Estimates for ideal, clean interfaces

Crystal, Theory, Remark, Interfacial work of separation [J m-2]
P63/mcm Ti5Si3 (10-11) on Pm-3m TiRu (110), ML-estimated r2SCAN+rVV10, -, 4.1
Pm-3n Mo3Ge (111) on P4/nmm LaOF (101), ML-estimated r2SCAN+rVV10, this method failed a lab check: work of separation, 1.9
Im-3m Li (110) on I4/mmm Gd2BiO2 (001), ML-estimated r2SCAN+rVV10, -, 1.9
P63/mmc Zr (10-10) on Pm-3m HoHg (110), ML-estimated r2SCAN+rVV10, -, 2.7